formula; space group; functional; estimated band gap [eV]
orthorhombic ordered SnTe0.25Se0.75; Cmc21, no. 36; ML-HSE06; 0.80